Values estimated by a neural network for materials that may not exist (not first-principles results):

## YGa2B2 (yttrium gallium boride) (space group #139), (103) slab
ML-DFT (r2SCAN) results
work function: 3.95 eV

## intermetallic Mo4Cr5 (space group #139), (411) slab
ML-DFT (r2SCAN) results
work function: 4.01 eV